## TlYP2S6 (space group P21)
ML-DFT (r2SCAN) results
hole effective mass including the polaron correction: 2.1 mₑ

## Mg3Si2Te6S4 (space group Pnnm)
ML-r²SCAN+rVV10 and r²SCAN results
hole effective mass including the polaron correction: 0.8 mₑ